crystalline Zn/Al2O3 was studied in ML-r²SCAN (remark: a learned potential made the glass; this method failed a lab check), where its eWF equals 4.03 eV.
Within ML-r²SCAN, Cr7Ga3 (C2/m) is found to have a modulus of elasticity in shear of 81 GPa.
Within ML-DD-RSH-CAM, a missing As atom (v_As) in CdIn2SiAs4 (I-42m) (remark: further charges may be stable) is found to have an E(+/0) - E_VBM of 0.84 eV.
Within ML-r2SCAN with HSE06's shift, tin-germanium-silicon-tellurium glass (2 at.% Sn, 6 at.% Ge, 59 at.% Si and 33 at.% Te) (remark: a learned potential made the glass; this method failed a lab check) is found to have a predicted Eg (Tauc) of 0.90 eV.
Rh and Hf on each other's sites in HfRh3 (Pm-3m) (charge: 0) was studied in ML-r²SCAN, where its total energy change on exchanging the positions of two nearby atoms equals 2.63 eV.
the Si1−xGex (x = 0.9375)/InxGa1−xP (x = 0.75) heterojunction (substrate: Al0.75Ga0.25As(001)) was studied in ML-HSE06+SOC (remark: this method failed a lab check), where its VBO (Si0.0625Ge0.9375 − In0.75Ga0.25P) equals 0.87 eV.
Within an ML model of a dielectric-dependent hybrid+SOC, the LaScO3/BaSnO3 heterojunction (substrate: BiGa0.75In0.25O3(001)) (remark: this method failed a lab check) is found to have a CBO (BaSnO3 − LaScO3) of -3.24 eV.
Within ML-r2SCAN+rVV10, ITO glass (In:Sn = 82:18) (remark: a learned potential made the glass) is found to have a mass per unit volume of 6.85 g cm⁻³.
Within ML-r2SCAN+rVV10, cubic Fe (100) deposited on orthorhombic BaZnOS (010) (remark: this method failed a lab check) is found to have an ideal work of separation (W_sep) of 0.95 J m⁻².
germanium-silicon-arsenic-selenium-sulfur glass (26 at.% Ge, 14 at.% Si, 22 at.% As, 28 at.% Se and 10 at.% S) was studied in ML-r2SCAN+D3 (remark: a learned potential made the glass), where its energy of formation equals -0.12 eV/atom.
CsVN2 (Cmce) was studied in ML-r²SCAN (remark: without LO-TO splitting), where its highest phonon wavenumber at q = 0 (without LO–TO splitting) equals 1004 cm^-1.
Within ML-HSE, (Sc0.51Al0.43La0.06)2O3 glass (remark: a learned potential made the glass) is found to have a predicted band gap including tail states of 5.24 eV.
Sr replacing Ac (Sr_Ac) in AcCl3 (P6_3/m) (optimal growth conditions for forming the defect) was studied in ML-r2SCAN+rVV10 with HSE06 band edges (remark: further charges may be stable), where its defect formation energy with EF halfway between the VBM and CBM equals -0.20 eV.
Within ML-r2SCAN+rVV10, CsKSc2Cd12Te16 (I4mm) is found to have a modulus of elasticity in shear of 10.5 GPa.
In5Os(BO3)6 (P-3) (at 300 K) was studied in ML-r²SCAN, where its monoisotopic lattice thermal conductivity equals 8.7 W m⁻¹ K⁻¹.
the ZnS0.25Se0.625Te0.125/Cd0.3125Mg0.6875S0.3125Se0.6875 heterojunction (substrate: ZnS0.1875Se0.8125(001)) was studied in ML-HSE06+SOC (remark: this method failed a lab check), where its CBO (Cd0.3125Mg0.6875S0.3125Se0.6875 − ZnS0.25Se0.625Te0.125) equals -0.11 eV.